Machine-learning estimates, not calculations

According to ML-r2SCAN+rVV10, MgH₂(101) grown on CaCd₂P₂(101̄1) has a work of separation W_sep of 0.57 J m-2.
According to ML-r2SCAN+rVV10, LaRh(010) grown on Ir₃Si₄(100) has a work of separation W_sep of 2.84 J m-2.
According to ML-r2SCAN+rVV10, PdTe(101̄0) grown on TaSi₂(0001) has a work of separation W_sep of 2.21 J m-2.
At the ML-r2SCAN+rVV10 level, HfIr₃(110) grown on La₃TaO₇(001) (remark: this method failed a lab check: work of separation) shows a work of separation W_sep of 2.62 J m-2.